| Crystal | Space group | Functional | Cohesive energy (E$_{coh}$) [eV/atom] |
|---|---|---|---|
| Mg$_{28}$MnGa$_{2}$Co | R3m, no. 160 | ML-r2SCAN+rVV10 | 2.00 |
| NiTeSe2 | R-3m | ML-r²SCAN | 3.12 |
| Mn$_{2}$PdC | P6$_{3}$/mmc, no. 194 | ML-r²SCAN | 4.62 |
| PbTi2O6 | Pm | ML-r²SCAN | 5.77 |
| Gd$_{4}$Ni$_{3}$Bi$_{8}$ | P-4m2, no. 115 | ML-r²SCAN | 3.81 |
| Mn$_{3}$CuAl$_{4}$ | Pmmm, no. 47 | ML-r²SCAN | 3.80 |
| HfZr$_{8}$N$_{5}$O$_{5}$ | Pmm2, no. 25 | ML-r²SCAN | 7.18 |
| Nd$_{4}$O$_{4}$Se$_{3}$ | Amm2, no. 38 | ML-r²SCAN | 6.20 |
| Sn$_{2}$Ru$_{2}$Al | Immm, no. 71 | ML-r²SCAN | 4.82 |
| HfGa$_{4}$WO$_{12}$ | P2/c, no. 13 | ML-r2SCAN+rVV10 | 5.71 |
| Ba3Pt3In | Cmcm | ML-r²SCAN | 4.44 |
| AgPd5As4 | I4/mmm | ML-r²SCAN | 3.67 |
| La$_{2}$Mg$_{2}$V$_{3}$ | Cmcm, no. 63 | ML-r²SCAN | 3.52 |
| Ca2CuGe | P21/m | ML-r²SCAN | 3.39 |
| Cs$_{3}$Sb$_{6}$Pd | Immm, no. 71 | ML-r²SCAN | 2.58 |
| Ba$_{3}$BiO$_{6}$ | P2$_{1}$/c, no. 14 | ML-r2SCAN+rVV10 | 4.85 |
| Ta$_{7}$Ge | Im-3m, no. 229 | ML-r²SCAN | 7.53 |
| LiGaGeSiN$_{4}$ | I-4, no. 82 | ML-r²SCAN | 4.87 |
| Nb$_{3}$BeB$_{5}$ | P-62m, no. 189 | ML-r²SCAN | 6.76 |
| La2GaAl3 | P63/mmc | ML-r²SCAN | 4.15 |
| BaCa$_{2}$Zn$_{2}$Ga$_{2}$ | R-3m, no. 166 | ML-r²SCAN | 2.52 |
| Bi$_{12}$Zr$_{15}$Sb$_{5}$S$_{16}$ | R3, no. 146 | ML-r2SCAN+rVV10 | 4.95 |
| Sr2Cu2Ti | Immm | ML-r²SCAN | 3.15 |
| InAl$_{4}$Sb$_{5}$ | Imm2, no. 44 | ML-r2SCAN+rVV10 | 3.37 |
| MnFe$_{2}$CuPd$_{13}$ | Cm, no. 8 | ML-r²SCAN | 4.29 |
| CaZr$_{4}$Zn$_{2}$Pd | Amm2, no. 38 | ML-r²SCAN | 4.23 |
| Cu$_{3}$SeS$_{2}$ | Imm2, no. 44 | ML-r²SCAN | 3.58 |
| AuH$_{2}$Mo$_{10}$O$_{4}$F$_{12}$ | P-1, no. 2 | ML-r2SCAN+rVV10 | 5.07 |
| RbCO$_{3}$ | C2/c, no. 15 | ML-r2SCAN+rVV10 | 5.07 |
| C$_{14}$H$_{12}$BTaO$_{8}$ | P-1, no. 2 | ML-r2SCAN+rVV10 | 5.44 |
| Sr8As4OF2 | I4/mmm | ML-r2SCAN+rVV10 | 4.36 |
| K$_{3}$Ac$_{2}$AsSe$_{6}$ | C2/m, no. 12 | ML-r2SCAN+rVV10 | 4.06 |